Q: What does ML-r2SCAN meta-GGA give for Si(110) contacted by Lu5Si3?
A: The interfacial energy is 0.83 J/m2.

Task: estimate the ML-r2SCAN meta-GGA result for ErSb on AlGaN2(000-1).
Answer: interfacial energy 0.83 J/m2

Q: What does ML-r2SCAN meta-GGA give for CdS(10-10) contacted by GdSi2?
A: The interfacial energy is -1.11 J/m2.

Q: What does ML-r2SCAN meta-GGA give for 4H-SiC(000-1) contacted by Hf5Ge3?
A: The interfacial energy is 1.80 J/m2.